Machine-learning estimates, not calculations

1. baddeleyite (ZrO$_{2}$), Ga incorporated on the Zr sublattice complexed with S incorporated on the O sublattice (GaZr–SO): estimated HSE06 hybrid DFT (remark: shallow levels aren't counted) (+5/+7) charge transition level above the VBM 0.39 eV
2. diamond cubic Si in Fd-3m, interstitial F next to interstitial Li: ML-estimated HSE06 hybrid DFT (remark: shallow levels aren't counted) (0/+2) charge transition level above the VBM 0.29 eV
3. zincblende Si$_{0.5}$Ge$_{0.5}$, Cu incorporated on the Si sublattice complexed with a missing Ge atom (CuSi–VGe), modeled as an ordered alloy: estimated HSE06 hybrid DFT (remark: shallow levels aren't counted) (−1/0) charge transition level above the VBM 0.19 eV
4. α-Al$_{2}$O$_{3}$ in R-3c, #167, Sr incorporated on the Al sublattice complexed with Zr incorporated on the Al sublattice (SrAl–ZrAl): estimated HSE06 hybrid DFT (remark: shallow levels aren't counted) (0/+1) charge transition level above the VBM 0.81 eV
5. quartz (SiO$_{2}$) in P3$_{2}$21, #154, Hf incorporated on the Si sublattice complexed with S incorporated on the O sublattice (HfSi–SO): surrogate HSE06 hybrid DFT (remark: shallow levels aren't counted) (+2/+3) charge transition level above the VBM 0.47 eV
6. bixbyite In$_{2}$O$_{3}$, Zn incorporated on the In sublattice complexed with the Fe interstitial (Zn$_\text{In}$–Fe$_\text{i}$): ML-predicted HSE06 hybrid DFT (remark: shallow levels aren't counted) (+1/+2) charge transition level above the VBM 1.37 eV
7. MgO, Na incorporated on the Mg sublattice complexed with Zn incorporated on the Mg sublattice (NaMg–ZnMg): surrogate HSE06 hybrid DFT (remark: shallow levels aren't counted) (0/+1) charge transition level above the VBM 0.36 eV
8. 4H-SiC in P63mc, interstitial Mn next to interstitial N: surrogate HSE06 hybrid DFT (remark: shallow levels aren't counted) (+1/+2) charge transition level above the VBM 1.05 eV
9. HfO$_{2}$ in Pca2$_{1}$, #29, N incorporated on the O sublattice complexed with the Cr interstitial (N$_\text{O}$–Cr$_\text{i}$): ML-HSE06 hybrid DFT (remark: shallow levels aren't counted) (+5/+6) charge transition level above the VBM 0.89 eV
10. ZnO, As incorporated on the O sublattice complexed with In incorporated on the Zn sublattice (AsO–InZn): ML-HSE06 hybrid DFT (remark: shallow levels aren't counted) (0/+1) charge transition level above the VBM 0.94 eV
11. sinoite (Si$_{2}$N$_{2}$O), Cl incorporated on the O sublattice complexed with an O-on-N antisite defect (ClO–ON): ML-estimated HSE06 hybrid DFT (remark: shallow levels aren't counted) (0/+2) charge transition level above the VBM 3.35 eV
12. ordered Hf$_{0.5}$Zr$_{0.5}$O$_{2}$ in Pc, #7, W incorporated on the Hf sublattice complexed with the Li interstitial (W$_\text{Hf}$–Li$_\text{i}$), modeled as an ordered alloy: estimated HSE06 hybrid DFT (remark: shallow levels aren't counted) (0/+1) charge transition level above the VBM 4.5 eV
13. cubic BAs in F-43m, #216, Na incorporated on the B sublattice complexed with Ti incorporated on the B sublattice (NaB–TiB): ML-predicted HSE06 hybrid DFT (remark: shallow levels aren't counted) (−1/0) charge transition level above the VBM 0.69 eV
14. ZrSiO$_{4}$ in I4$_{1}$/amd, #141, Li incorporated on the Zr sublattice complexed with P incorporated on the Zr sublattice (LiZr–PZr): ML-predicted HSE06 hybrid DFT (remark: shallow levels aren't counted) (+1/+2) charge transition level above the VBM 0.22 eV
15. cubic Y$_{2}$O$_{3}$ in Ia-3, #206, P incorporated on the O sublattice complexed with Zr incorporated on the Y sublattice (PO–ZrY): ML-HSE06 hybrid DFT (remark: shallow levels aren't counted) (0/+1) charge transition level above the VBM 2.38 eV
16. zincblende BN, As incorporated on the N sublattice complexed with O incorporated on the N sublattice (AsN–ON): estimated HSE06 hybrid DFT (remark: shallow levels aren't counted) (+1/+2) charge transition level above the VBM 0.15 eV
17. rutile TiO$_{2}$, B incorporated on the Ti sublattice complexed with In incorporated on the Ti sublattice (BTi–InTi): ML-estimated HSE06 hybrid DFT (remark: shallow levels aren't counted) (0/+1) charge transition level above the VBM 0.42 eV
18. C in Fd-3m, Au on C's site next to interstitial C: ML-estimated HSE06 hybrid DFT (remark: shallow levels aren't counted) (−1/0) charge transition level above the VBM 2.72 eV
19. hexagonal La2O3 in P-3m1, F on O's site next to Fe on La's site: ML-HSE06 hybrid DFT (remark: shallow levels aren't counted) (−2/0) charge transition level above the VBM 4.53 eV
20. GaAs, C incorporated on the As sublattice complexed with Fe incorporated on the Ga sublattice (CAs–FeGa): ML-estimated HSE06 hybrid DFT (remark: shallow levels aren't counted) (−2/−1) charge transition level above the VBM 0.93 eV